At the ML-DFT-HSE06 level, O vacancy in Y2Ti15NbIn7O46 (P21/c) (remark: further charges may be stable) shows a (+1/0) charge transition level above the VBM of 3.68 eV.

According to ML-r²SCAN with HSE06 band edges, Te on Sb's site in YNiSb (F-43m) (remark: further charges may be stable) has a (+1/0) charge transition level above the VBM of 0.38 eV.

At the ML-DFT-HSE06 level, N substituting for O (N_O) in Ca4Ga2O11Si2 (C2, no. 5) (remark: further charges may be stable) shows a (+1/0) charge transition level above the VBM of 0.73 eV.

According to ML-DD-RSH-CAM, a Mg vacancy (V_Mg) in AsMgPSn (I2_12_12_1, no. 24) (remark: further charges may be stable) has a (+1/0) charge transition level above the VBM of 0.75 eV.

According to ML-DD-RSH-CAM, vanadium substituting for Cu in chalcopyrite copper aluminum ditelluride (remark: further charges may be stable) has a (+1/0) charge transition level above the VBM of 1.75 eV.

According to ML-r²SCAN+rVV10 with HSE06 band edges, Ca substituting for Be (Ca_Be) in BeN2Zr (Cm, no. 8) (remark: further charges may be stable) has a (+1/0) charge transition level above the VBM of 0.38 eV.

At the ML-DFT-HSE06 level, Se on the Zn site (Se_Zn) in Sc2Se6Zn3 (R3, no. 146) (remark: further charges may be stable) shows a (+1/0) charge transition level above the VBM of 0.46 eV.

According to ML-r²SCAN with HSE06 band edges, a native O interstitial (O_i) in germanium dioxide (P3_221, no. 154) (remark: further charges may be stable) has a (+1/0) charge transition level above the VBM of 1.67 eV.

According to ML-r²SCAN+rVV10 with HSE06 band edges, Ca on the Po site (Ca_Po) in Ca2Po3Sr (Immm, no. 71) (remark: further charges may be stable) has a (+1/0) charge transition level above the VBM of 1.51 eV.

According to ML-DFT-HSE06, a Zr vacancy (V_Zr) in Ba2O4Zr (P2_1/c, no. 14) (remark: further charges may be stable) has a (+1/0) charge transition level above the VBM of 1.60 eV.

According to ML-r²SCAN with HSE06 band edges, S substituting for Br (S_Br) in BrMoNdO4 (P-1, no. 2) (remark: further charges may be stable; 4f levels left out) has a (+1/0) charge transition level above the VBM of 1.53 eV.

According to ML-DD-RSH-CAM, a native Mg interstitial (Mg_i) in Mg3O6Se (R-3, no. 148) (remark: further charges may be stable) has a (+1/0) charge transition level above the VBM of 5.36 eV.

According to ML-DFT-HSE06, Mn substituting for Mg (Mn_Mg) in MgS2Zn (P-4m2, no. 115) (remark: further charges may be stable) has a (+1/0) charge transition level above the VBM of 0.15 eV.

According to ML-DD-RSH-CAM, F on Sc's site in ScTaO4 (Pnc2) (remark: further charges may be stable) has a (+1/0) charge transition level above the VBM of 2.46 eV.

At the ML-DFT-HSE06 level, Si substituting for O (Si_O) in copper aluminum oxide (R-3m, no. 166) (remark: further charges may be stable) shows a (+1/0) charge transition level above the VBM of 0.97 eV.

According to ML-DFT-HSE06, C substituting for O (C_O) in Bi2O7Sr2 (Imma, no. 74) (remark: further charges may be stable) has a (+1/0) charge transition level above the VBM of 1.92 eV.